Crystal, Symmetry, System, Theory, Remark, (+/0) thermodynamic transition level above the valence band edge [eV]
Bi16Zr7SnO40, Cm, Bi on Zr's site, ML-r2SCAN with HSE06 band edges, further charges may be stable, 1.1
Sr6Ta2ZnO12, "P-4, tetragonal", F_O defect, ML-HSE06, further charges may be stable, 4.5
alpha-La2W2O9, -, F_O defect, ML-r2SCAN with HSE06 band edges, further charges may be stable, 3.7
MgWSiO6, "P312, trigonal", W_Si defect, ML-HSE06, further charges may be stable, 3.5
C3H4CuAs2I3, P-1, H vacancy, ML-DD-RSH-CAM, further charges may be stable, 0.7
NaPbB5O9, "P21/c, monoclinic", Mg_B defect, ML-HSE06, further charges may be stable, 0.9
BaMg2As2, "P-3m1, trigonal", Al_Mg defect, ML-HSE06, further charges may be stable, 1.7
LiRhF6, R-3, Rh vacancy, ML-DD-RSH-CAM, further charges may be stable, 2.4
LuMgAlSe4, "P-1, triclinic", Al_Mg defect, ML-HSE06, further charges may be stable, 2.3
Mn2ZnAs2, "Ibam, orthorhombic", V_As defect, ML-HSE06, further charges may be stable, 0.6
AgCuZnSnSe4, "I-4, tetragonal", Sr_Ag defect, ML-DD-RSH-CAM, further charges may be stable, 1.0
InSiSe3, "P-31m, trigonal", N_Se defect, ML-DD-RSH-CAM, further charges may be stable, 0.6